Output of a DFT surrogate for materials that may not exist.

Compound & Symmetry & Method & Remark & Result \\
\hline
non-crystalline (HfO$_{2}$)$_{0.734}$(P$_{2}$O$_{5}$)$_{0.165}$(B$_{2}$O$_{3}$)$_{0.101}$ & - & ML-r²SCAN+rVV10 & a learned potential made the glass & mass density (ρ) 6.18 g/cm^3 \\
HfPdPt$_{2}$(2 2 1) slab & P4/mmm, no. 123 & ML-r2SCAN & - & surface energy γ 2.21 J m⁻² \\